Estimated by a model fitted to DFT

film of AlB2-type YSi₂(101̄0) on cubic Fe₃O₄(100); ML-predicted r²SCAN+rVV10; ideal work of separation 1.9 J/m2